Estimated by a model fitted to DFT

At the ML-HSE06 level, a nearest-neighbor pair of a Mg_In substitution and Ga in place of one P atom in zinc-blende InP shows a fixed-charge binding energy (q = -2) of -0.27 eV.
At the ML-HSE06 level, substitutional Sn on the C site in the first coordination shell of one Lu atom in place of a host C atom in C (Fd-3m) (remark: shallow levels aren't counted) shows a transition level for 0/-1 relative to the VBM of 4.3 eV.